ML-HSE gives glassy 65.6SiO2-30.2MgO-4.2Al2O3 (mol%) (remark: a learned potential made the glass) an estimated band gap Eg including band-tail states of 5.5 eV.
ML-HSE06+SOC gives the interface of InAlAs (In content 81.25%) with Al0.875Ga0.125As0.8125P0.1875, pseudomorphic on InP(001) (remark: this method failed a lab check) a valence-band offset (first layer minus the second layer) of 0.3 eV.
ML-r²SCAN gives tetragonal SnLa5Se4 [I4/m] an E_f of -2.0 eV/atom.
ML-r²SCAN gives PtSn on Si(110), with segregated P an interface energy E_int of 0.4 J/m^2.
ML-RPBE gives the (31-2) surface of Ta2Rh3C4 [C2/m] an Ead of N using RPBE of -0.3 eV.
ML-r2SCAN+rVV10 gives triclinic Zn10Y2CaTe2S12 [P-1] a bulk modulus B of 61 GPa.
ML-r2SCAN with HSE06 band edges gives Rh at the Ge position in topaz-type Al2GeO4F2 (at the allowed chemical potentials that minimize its formation energy) (remark: further charges may be stable) an energy of defect formation with the Fermi level at the gap centre of 1.5 eV.
ML-r2SCAN+rVV10 predicts that trigonal Mo12NbZr4SbO48 [P3] has an estimated band-gap energy of 2.1 eV.
ML-HSE gives glassy 33.3Al2O3-46.7SiO2-20HfO2 (mol%) (remark: a learned potential made the glass) an estimated band gap Eg including band-tail states of 5.6 eV.
ML-HSE06 with spin-orbit coupling where it matters, over all directions gives orthorhombic Zn3Sc6Te4Se8 [Imm2] an average electron effective mass of 0.5 m₀.
ML-r2SCAN+rVV10 gives amorphous Te65H13N11C11 at 2.290 g/cm³ (remark: a learned potential made the glass) a ΔEf of 0.1 eV/atom.
ML-r²SCAN gives tetragonal TiFe3C6Ga2 [P4/nmm] an E_f of 0.1 eV/atom.